Estimates only: a machine-learned model predicted what each named method would give, and no value below is a calculation or measurement. Some random noise has been added.

For Mg at a site normally held by Si in the interfacial region of V2B3/Si(100) (remark: an idealized interface), the estimated r²SCAN interface segregation energy (referenced to the dopant inside the semiconductor, negative if the best interface site attracts it) is -3.5 eV.
With the estimated r²SCAN functional, the segregation energy (final minus initial energy as the dopant leaves the semiconductor interior for the best interface site) for N at a site normally held by Si placed at the ZrSi2-on-Si(110) interface (remark: an idealized interface) works out to -1.9 eV.
The estimated r²SCAN functional places the best-site segregation energy (interface minus semiconductor interior) for an interstitial Au atom at an interface site in the amorphous HfSiO4/Si(100) stack (remark: an idealized interface; a learned potential made the glass) at -1.2 eV.
Turning to one Zn atom in place of a host Si atom at the boundary between Si(100) and a film of amorphous Si0.9Ge0.1O2 (remark: an idealized interface; a learned potential made the glass), the estimated r²SCAN best-site segregation energy amounts to about -1.1 eV.
According to estimated r²SCAN, the segregation energy per dopant atom for an extra Ru atom between lattice sites at the Si(100) face beneath a layer of ScNi2Ga (remark: an idealized interface) equals -2.2 eV.
In the case of one P atom in place of a host Si atom placed at the Mo3Ga (relaxed from COD 4003990)-on-Si(111) interface (remark: an idealized interface), the segregation energy per atom (most stable interface position minus a position inside the semiconductor) from estimated r²SCAN is -0.7 eV.
For a substitutional B atom located at the Si(111)/V3Ge boundary (remark: an idealized interface), the interface segregation energy expected from estimated r²SCAN is -1.05 eV.
If you need the solute segregation energy (energy with the dopant at its preferred interface site less that with it in the semiconductor) for an interface between NiAl and Ge(110) containing Co at an interstitial site (remark: an idealized interface), estimated r²SCAN gives -2.20 eV.
Estimated r²SCAN dopant segregation energy (best interface site relative to the semiconductor interior, negative if the interface is preferred) for a single N interstitial at the amorphous Ga0.7La0.3O1.5/Si(100) interface (remark: an idealized interface; a learned potential made the glass): -0.8 eV.
Our estimated r²SCAN estimate of the segregation energy (final minus initial energy as the dopant leaves the semiconductor interior for the best interface site) for the ZrPt3/SiGe(110) heterointerface hosting Sb on the Si sublattice (remark: an idealized interface) is -0.95 eV.
Our estimated r²SCAN estimate of the segregation energy (dopant energy at the best interface site minus that inside the semiconductor) for an extra Ag atom between lattice sites at the VN/Si(110) interface (remark: an idealized interface) is about -0.9 eV.
We consider a single B atom replacing Si at the Si(111) face beneath a layer of Nb3Ge (remark: an idealized interface), for which the estimated r²SCAN bulk-to-interface transfer energy (dopant energy at the best interface site minus that in the semiconductor) is -1.0 eV.
Here the dopant segregation energy for an interface between Mg and Ge(100) containing the Ta_i defect (remark: an idealized interface) is given by estimated r²SCAN as -2.1 eV.
In the estimated r²SCAN description of an extra Pt atom between lattice sites at the interface that SiGe(100) forms with amorphous Dy2O3 (remark: an idealized interface; a learned potential made the glass), the segregation energy (negative when the best interface site is more stable than a site inside the semiconductor) is -1.4 eV.
Applied to the Zr5Ge3/SiGe(110) heterointerface hosting the Sb_Si substitutional defect (remark: an idealized interface), estimated r²SCAN gives the segregation energy (final minus initial energy as the dopant leaves the semiconductor interior for the best interface site) as -1.1 eV.
